{"compound": "AgGaO8S2", "space_group": "C2/m", "method": "ML-r²SCAN", "m_h [m_e]": 6}
{"compound": "potassium copper aluminum phosphide (K2CuAlP2)", "space_group": "P-4m2", "method": "ML-r²SCAN+rVV10", "m_h [m_e]": 0.7}
{"compound": "gadolinium niobium oxide (GdNb3O9)", "space_group": "P21/m", "method": "ML-r²SCAN", "m_h [m_e]": 5}
{"compound": "AsNb3O24P6", "space_group": "R3", "method": "ML-r²SCAN", "m_h [m_e]": 9}
{"compound": "As2Na8Te", "space_group": "Immm", "method": "ML-r²SCAN", "m_h [m_e]": 1.0}
{"compound": "Al3Sb3Si4", "space_group": "C2", "method": "ML-r²SCAN+rVV10", "m_h [m_e]": 0.4}
{"compound": "Bi2ClNbO5", "space_group": "P-1", "method": "ML-r²SCAN", "m_h [m_e]": 2.3}
{"compound": "magnesium manganese tantalum oxide (Mg2MnTaO6)", "space_group": "P1", "method": "ML-r²SCAN+U", "m_h [m_e]": 3.0}
{"compound": "C9H15NO4", "space_group": "P-1", "method": "ML-r²SCAN", "m_h [m_e]": 11}
{"compound": "I12Mg7S", "space_group": "R-3", "method": "ML-r²SCAN", "m_h [m_e]": 1.8}
{"compound": "Cs4Rb6Po2Te3", "space_group": "Pnma", "method": "ML-r²SCAN+rVV10", "m_h [m_e]": 4}
{"compound": "CsNaTiGa6Se12", "space_group": "Cmcm", "method": "ML-r²SCAN+rVV10", "m_h [m_e]": 1.2}